Predictions of a model fitted to DFT for possibly hypothetical materials

Crystal  Symmetry  Method  Bulk modulus [GPa]
UPa2Nb4Mo6W2O42  C2/m  ML-r²SCAN+rVV10  53
K7NaSi8Rh8O32  P2_1  ML-r²SCAN+U+rVV10  90
SrV(AsO4)2  C2/m  ML-r²SCAN+U  68
Rb6Mn4V2Ge3O24  P2_1  ML-r²SCAN+U  40.2
Li2SeS4  P2_1/c  ML-r²SCAN+rVV10  21.3
Rb3Bi4O12  Im-3m  ML-DFT-r2SCAN  118
CaMg2WN4  Cm  ML-DFT-r2SCAN  107
Ca2CoNi3Si4  P-4m2  ML-DFT-r2SCAN  118
K2RbLaAs2  Ibam  ML-r²SCAN+rVV10  19.3
Pr6Zn17Pd2Pt2  P-1  ML-DFT-r2SCAN  84
YCoGe  Pnma  ML-DFT-r2SCAN  93
Zn2As2O7  P2_1/c  ML-DFT-r2SCAN  107